Machine-learning estimates, not calculations

Ag migration by the interstitial mechanism in HfO2 (space group P21/c) (monoclinic, charge 0) was studied in estimated DFT-HSE06, where its migration barrier equals 2.1 eV. Lu on Al's site next to Ta on Al's site in α-Al2O3 (space group R-3c) was studied in ML-predicted DFT-HSE06, where its binding energy (neutral pair from neutral constituents, energy cost of separating the pair) equals 0.54 eV. A defect pair of Mg replacing Ti and interstitial F in rutile O2Ti (space group P42/mnm) was studied in ML-DFT-HSE06, where its binding energy (Mg_{Ti}^2- + F_{i}^- -> (Mg_{Ti}–F_{i})^3-, energy cost of separating the pair) equals 0.1 eV. Migration of the Cr_{C}–V_{C} pair in 4H-CSi (neutral) was studied in ML-estimated DFT-HSE06, where its migration barrier equals 4.96 eV. Within ML-DFT-HSE06, Al on C's site next to Sb on C's site in C (space group Fd-3m) is found to have a binding energy (Al_{C}^+ + Sb_{C}^+ -> (Al_{C}–Sb_{C})^2+, energy cost of separating the pair) of 1.94 eV. Se migration by the vacancy mechanism in AlN (space group P63mc) (wurtzite, on N's site, paired with a vacancy of N, charge +2) was studied in surrogate DFT-HSE06, where its migration barrier equals 4.9 eV. Within surrogate DFT-HSE06, P_{i} diffusion in ordered ferroelectric Hf0.5Zr0.5O2 (+1 charge state) is found to have a migration barrier of 1.14 eV. A defect pair of the P vacancy and the P vacancy in zinc-blende GaP was studied in ML-estimated DFT-HSE06, where its binding energy (V_{P}^- + V_{P}^- -> (V_{P}–V_{P})^2-, energy cost of separating the pair) equals 0.69 eV. A defect pair of Ti replacing In and interstitial N in c-In2O3 was studied in surrogate DFT-HSE06 (remark: shallow levels aren't counted), where its (2+/3+) CTL above the VBM equals 0.87 eV. A defect pair of Br replacing O and I replacing O in alpha-quartz GeO2 was studied in ML-estimated DFT-HSE06 (remark: shallow levels aren't counted), where its (0/+) CTL above the VBM equals 4.77 eV. A defect pair of interstitial Cr and interstitial Na in Si-I was studied in surrogate DFT-HSE06 (remark: shallow levels aren't counted), where its (+/2+) CTL above the VBM equals 0.66 eV. Mn_{i} diffusion in zircon-type HfO4Si (+3 charge state) was studied in surrogate DFT-r2SCAN, where its migration barrier equals 0.61 eV.